# Estimates from a network trained on simulations for possibly hypothetical materials

With ML-r²SCAN, we obtain for InGaPt2Sr [P4/nmm] an interband ε2 (5 eV) of 5.0.
With ML-r²SCAN, we obtain for Pd12Ti3La [P4/mmm] a lowest plasmon of 9 eV.